Machine-learning estimates, not calculations

Fm-3m K2S(111) on F-43m AgI(111)B was studied in ML-r2SCAN+rVV10, where its interface separation energy equals 0.52 J/m^2. Within ML-r2SCAN+rVV10, orthorhombic Ir2Si (100) with a cubic Pd (100) overlayer is found to have an interface separation energy of 3.9 J/m^2. cubic RbAu (110) with a cubic Cu15Si4 (110) overlayer was studied in ML-r2SCAN+rVV10 (remark: this method failed a lab check: work of separation), where its interface separation energy equals 1.3 J/m^2. Within ML-r2SCAN+rVV10, rhombohedral Ca2AsI (0001) with a cubic K2O (111) overlayer is found to have an interface separation energy of 0.26 J/m^2.